Estimated by a model fitted to DFT

When SrWO4 (001) with a NbP (001) overlayer is calculated with ML-predicted r2SCAN+rVV10 (remark: this method failed a lab check: work of separation), the work of separation is 1.59 J/m². We ran ML-predicted r2SCAN+rVV10 on Pb2ZrTiO6 (100) [perovskite (110)] with a LaYO3 (100) overlayer and found that its work of separation is 2.53 J/m². We ran ML-predicted r2SCAN+rVV10 on PtCoO2 (01-12) with a CrSb (10-10) overlayer and found that its work of separation is 2.1 J/m². We ran ML-predicted r2SCAN+rVV10 on ZrPtGe (100) with a Ni (111) overlayer and found that its work of separation is 4.06 J/m². When NaBr (110) with a PtCoO2 (11-20) overlayer is calculated with ML-predicted r2SCAN+rVV10 (remark: this method failed a lab check: work of separation), the work of separation is 0.68 J/m². We ran ML-predicted r2SCAN+rVV10 on NiSb (0001) with a Be (10-11) overlayer and found that its work of separation is 3.58 J/m². We ran ML-predicted r2SCAN+rVV10 on LiF (100) with a SrZnF4 (001) overlayer and found that its work of separation is 0.59 J/m². When Ac2O3 (01-11) with an AuZn (100) overlayer is calculated with ML-predicted r2SCAN+rVV10 (remark: this method failed a lab check: work of separation), the work of separation is 1.21 J/m². When SiO2 (101) (I-42d) with a FeP2 (010) overlayer is calculated with ML-predicted r2SCAN+rVV10, the work of separation is 1.75 J/m². When SrCN2 (01-12) with a TiSb2 (110) overlayer is calculated with ML-predicted r2SCAN+rVV10 (remark: this method failed a lab check: work of separation), the work of separation is 0.49 J/m². We ran ML-predicted r2SCAN+rVV10 on P63/mmc MnBi(10-10) on P6/mmm TiB2(10-12) and found that its work of separation is 2.23 J/m². When ThSe2 (101) with a CoSi (110) overlayer is calculated with ML-predicted r2SCAN+rVV10 (remark: this method failed a lab check: work of separation), the work of separation is 0.87 J/m².